AlAs2Ca2CuS (P2/m, #10) by ML-r2SCAN -> predicted band gap 0.80 eV
N2SiTi3 (P63/mmc, #194) by ML-r2SCAN -> predicted band gap 0.00 eV
GaHf3Mg3Zr3 (P63mc, #186) by ML-r2SCAN -> predicted band gap 0.00 eV
Hg2MnSn2Th (P-6m2, #187) by ML-PBEsol -> predicted band gap 0.00 eV